Q: What does ML-r²SCAN+rVV10 give for glassy Al<sub>0.55</sub>Ca<sub>0.38</sub>Si<sub>0.07</sub>O<sub>1.345</sub> (remark: a learned potential made the glass)?
A: The material density is 2.91 g cm⁻³.

Q: What does ML-r²SCAN+rVV10 give for monoclinic Ge<sub>30</sub>H<sub>30</sub>Se<sub>2</sub>N<sub>3</sub>Cl<sub>3</sub>O<sub>5</sub> (#4)?
A: The bulk modulus is 15.6 GPa.